Estimated by a model fitted to DFT

P42/mnm GeO2(100) on P-3m1 MgBr2(0001)
functional: surrogate r2SCAN+rVV10
interfacial work of separation: 0.16 J m-2

hexagonal Nb3Se4 (11-20) on a cubic LaSn3 (100) substrate
functional: surrogate r2SCAN+rVV10
interfacial work of separation: 1 J m-2

tetragonal NbAs (101) on a trigonal La2O3 (0001) substrate
functional: surrogate r2SCAN+rVV10
remark: this method failed a lab check: work of separation
interfacial work of separation: 1.42 J m-2

scheelite-structured CaMoO4 (112)/CuAu (101) interface
functional: surrogate r2SCAN+rVV10
remark: this method failed a lab check: a work of adhesion's change between two substrates
interfacial work of separation: 0.55 J m-2